single-layer α-In2Se3 (tetrahedral In down) on a Bi (01-12) electrode was studied in ML-r²SCAN+rVV10, where its work of separation without relaxation equals 0.28 J/m2.

Within ML-r²SCAN with HSE06 band edges, AlGaN2 (10-10) with a NiSi overlayer (remark: this method failed a lab check) is found to have an n-SBH of 1.60 eV.

A Ti_i center in cubic K2Te (Fm-3m) was studied in ML-r²SCAN+rVV10 with HSE06 band edges (remark: further charges may be stable), where its charge-state transition level (+1/0) referenced to the VBM equals 2.36 eV.

Within ML-r2SCAN, a dilute Ta solute in face-centered cubic Rh is found to have an impurity solution energy relative to its pure element of -2.29 eV.

A Cr_Sn center in orthorhombic Ag2SnTeS2 (Imm2) was studied in ML-r²SCAN+rVV10 with HSE06 band edges (remark: further charges may be stable), where its charge-state transition level (0/−1) referenced to the VBM equals 0.73 eV.

Within ML-r2SCAN, Au and Sn on each other's sites in La2Pd3AuSn4 (P-4m2) (charge: 0) is found to have a close anti-site pair energy of 0.35 eV.

hexagonal Sr3N (P6_3/mcm) was studied in ML-r²SCAN+rVV10, where its E_f equals -0.50 eV per atom.

The (010) surface of triclinic Hg8Cd3RhTe12 (P1) was studied in ML-r²SCAN+rVV10, where its γ_surf equals 0.31 J/m2.

H-terminated diamond (100) with a TaIr overlayer was studied in ML-r2SCAN, where its interfacial energy equals 2.88 J/m2.

Within ML-r²SCAN+U, monoclinic Ti2GaB2MoO9 (C2/c) (temp. 300 K) is found to have an isotopically pure lattice thermal conductivity of 8.9 W/(m·K).

Within ML-r2SCAN, Sr2MnBiO6 (I4/m) is found to have a predicted band gap Eg of 0.00 eV.

the Si/a-Al0.9Ga0.1O1.5 interface was studied in ML-r²SCAN with hybrid band edges (remark: a learned potential made the glass; this method failed a lab check), where its electron barrier height equals 1.23 eV.

amorphous Hf41La38W21 oxide was studied in ML-r²SCAN+rVV10 (remark: a learned potential made the glass), where its mass density equals 7.40 g/cm³.

The (40-1) surface of monoclinic Ca7Ni2Sb8As2 (Cm) was studied in ML-r2SCAN, where its γ_surf equals 0.57 J/m2.

cubic Ba2GdSbO6 (F-43m) was studied in ML-r2SCAN, where its conduction-band effective mass equals 0.43 m₀.

amorphous P59Zn41 oxide was studied in ML-r²SCAN+rVV10 (remark: a learned potential made the glass), where its mass density equals 3.33 g/cm³.